Surrogate-model predictions

| compound | functional | remark | ideal work of separation [J/m²] |
|---|---|---|---|
| P21/m TaSe3(001) on P-31m CaSb2O6(10-11) | surrogate r2SCAN+rVV10 | this method failed a lab check: work of separation | 0.61 |
| Au(111) [Fm-3m] on top of ZnS(100) [F-43m] | surrogate r2SCAN+rVV10 | this method failed a lab check: work of separation | 0.94 |
| HoAs(100) [Fm-3m] on top of TlAlF$_{4}$(001) [P4/mmm] | surrogate r2SCAN+rVV10 | this method failed a lab check: work of separation | 0.37 |
| LaSe(100) [Fm-3m] on top of NbAs(101) [I4$_{1}$md] | surrogate r2SCAN+rVV10 | - | 2.06 |